{"compound": "SnTiO4", "space_group": "I41/amd", "method": "ML-PBE0", "εs": 19}
{"compound": "ZnSc2O4", "space_group": "P42/mbc", "method": "ML-r2SCAN", "εs": 17}